Machine-learning estimates, not calculations

formula  symmetry  system  method  remark  location of ε(0/-2) above the valence band edge [eV]
cubic Y2O3  Ia-3  C atom occupying an Y site paired with a Mn atom occupying an Y site  ML-HSE06  shallow levels aren't counted  4.22